Crystal, Space group, System, Theory, Remark, Result
interface between ZrO₂ and SiGe₃, -, -, ML-r²SCAN with hybrid band edges, a learned potential made the glass; this method failed a lab check, ΔEc (ZrO₂ relative to SiGe₃) 1.8 eV
KInVCl₆, "P3̄1c, no. 163", -, ML-r²SCAN+U+rVV10, -, hole eff. mass 33 m0
Be₃InAlO₆, "R3m, no. 160", -, ML-DFT (r2SCAN), -, "average LTC at room temperature excluding isotope scattering, from r2SCAN Boltzmann transport calculations 35 W/m·K"
N, "Pnnm, no. 58", "(101)-oriented surface, from the bulk band edges", ML-DFT (r2SCAN), -, IP 8.7 eV
MgSeO₄, "Cmcm, no. 63", fluorine-for-oxygen substitution, ML-r²SCAN with HSE06 band edges, further charges may be stable, acceptor ionization energy (-/0) 2.8 eV
crystalline Ga3W on amorphous ZrO2, -, -, ML-DFT (r2SCAN), a learned potential made the glass, unrelaxed work of separation 1.1 J m-2
amorphous Ta₀.₅₇Si₀.₁₇Al₀.₁₄Sc₀.₁₂Ox, -, -, ML-DFT (r2SCAN), a learned potential made the glass, energy of formation -3.0 eV atom⁻¹
NaYbCu2F8, Pm, -, ML-DFT (r2SCAN), -, CBM effective mass 30 m0
amorphous Si₀.₇₂Sc₀.₂₃La₀.₀₅Ox, -, -, ML-hybrid DFT (HSE06), a learned potential made the glass, predicted band gap (tail states included) 5.7 eV
KDyS₂, "R3̄m, no. 166", zirconium-for-potassium substitution, ML-r²SCAN+rVV10 with HSE06 band edges, further charges may be stable; 4f levels left out, charge-state transition level (0/+) referenced to the VBM 2.9 eV
CeNi₄Zn, "P6̄m2, no. 187", -, ML-r²SCAN+rVV10, -, K0 155 GPa
Na₃RbSn₂O₆, "C2/m, no. 12", -, ML-DFT (r2SCAN), -, CBM effective mass 0.4 m0
Ca2YWC3, Pnma, -, "ML-r²SCAN, quasi-harmonic to first order", -, mean linear thermal expansion coefficient at room temperature from r2SCAN 8 10⁻⁶/K
monolayer HfSe2 on Zr(0001), -, -, ML-r²SCAN+rVV10, -, unrelaxed work of separation W_sep 2.2 J m-2
AgMg2GaTe4, I-42m, Si on Ga's site, ML-hybrid DFT (HSE06), further charges may be stable, acceptor ionization energy (-/0) 1.8 eV
CoAsO4, Cmcm, "neutral Co vacancy, Co-rich", ML-r²SCAN+U, -, E_f 6.7 eV